Estimates for ideal, clean interfaces

Task: estimate the surrogate r²SCAN+rVV10 result for Cmcm Hf3AlN(001) on Pm-3n V3Si(111).
Answer: work of separation 4.06 J/m²

Q: What does surrogate r²SCAN+rVV10 give for CoAl(110) on an andalusite-structured Al2SiO5(101) substrate (remark: this method failed a lab check: a work of adhesion's change between two substrates)?
A: The work of separation is 0.96 J/m².